formula	space group	method	result
KVP2S7	C2	ML-HSE	electronic dielectric constant 4.61
K8Al2S13	C222_1, no. 20	ML-r²SCAN	r2SCAN electronic dielectric constant 3.50
Ba2ZnO3	C2/c, no. 15	ML-HSE	electronic dielectric constant 3.79
Cu3CdO4	Pm-3m, no. 221	ML-r²SCAN	r2SCAN electronic dielectric constant 7.83
Bi6MoO9Cl6	P21/m	ML-r²SCAN	r2SCAN electronic dielectric constant 5.60
Li5VGePO9	Ibam	ML-HSE	electronic dielectric constant 2.95
BaZn2O3	Cmc2_1, no. 36	ML-r²SCAN	r2SCAN electronic dielectric constant 3.99
LiTlHfCl6	P-31c	ML-r²SCAN and r²SCAN+rVV10	electronic dielectric constant 3.21
K5GeF9	Pmc2_1, no. 26	ML-r²SCAN	r2SCAN electronic dielectric constant 1.92
Ac4Ga2AsN5	C2/c	ML-r²SCAN	electronic dielectric constant 8.5
LiTlAgInSe4	I-4, no. 82	ML-r²SCAN	r2SCAN electronic dielectric constant 7.95
FeIn(YO3)2	I-43m, no. 217	ML-r²SCAN+U and HSE06	electronic dielectric constant 4.22
Rb3Mg2CdF9	P-3m1, no. 164	ML-r²SCAN	r2SCAN electronic dielectric constant 2.17
C20H15NO3	P-1, no. 2	ML-r²SCAN and r²SCAN+rVV10	electronic dielectric constant 3.20
LaMnO2	P-1, no. 2	ML-HSE	electronic dielectric constant 6.13
zinc metasilicate (ZnSiO3)	C2/c, no. 15	ML-PBE0	electronic dielectric constant 2.87
Sr2Lu2O5	Cmc2_1, no. 36	ML-HSE	electronic dielectric constant 3.44
RaB4O7	Pmn2_1, no. 31	ML-r²SCAN	electronic dielectric constant 3.15
BaSr6O(AsO4)4	R-3m	ML-HSE	electronic dielectric constant 2.96
K2MnSe2	Ibam, no. 72	ML-r²SCAN+rVV10 and HSE06	electronic dielectric constant 3.81
KBOC (K3B6O10Cl)	R3m, no. 160	ML-HSE	electronic dielectric constant 2.39
NaCaCdAlS4	Pc, no. 7	ML-r²SCAN	electronic dielectric constant 4.09
yttrium vanadate (YVO4)	I4_1/a, no. 88	ML-HSE	electronic dielectric constant 4.34
Sr4NiS6	R-3c, no. 167	ML-r²SCAN+U	electronic dielectric constant 6.87